Machine-learning estimates for real and hypothetical materials (not first-principles results)

[ML-r²SCAN+rVV10 with HSE06 band edges] P-6m2 MoP(10-10) on Ia-3 Gd2O3(110) (remark: this method failed a lab check; 4f levels left out): n-type Schottky barrier height = 2.0 eV
[ML-r²SCAN+rVV10 with HSE06 band edges] tetragonal CuAl2(101) on hexagonal WSe2(0001) (remark: this method failed a lab check): n-type Schottky barrier height = 0.6 eV
[ML-r²SCAN+rVV10 with HSE06 band edges] P4/mbm Hf3Si2(110) on Pnnm OsP2(010) (remark: this method failed a lab check): n-type Schottky barrier height = 0.2 eV
[ML-r²SCAN+rVV10 with HSE06 band edges] cubic Rh(100) on orthorhombic Mg2PN3(100) (remark: this method failed a lab check): n-type Schottky barrier height = 3.3 eV